Surrogate-model predictions

ML-DFT-r2SCAN predicts that silicon-vacancy-assisted migration of silicon-site nickel in 4H-silicon carbide [P6_3mc] (neutral charge state) has a migration barrier of 4.53 eV.
estimated DFT-HSE06 gives scandium-vacancy-assisted migration of scandium-site tantalum in bixbyite scandia [Ia-3] (2- charge state) a migration barrier of 3.03 eV.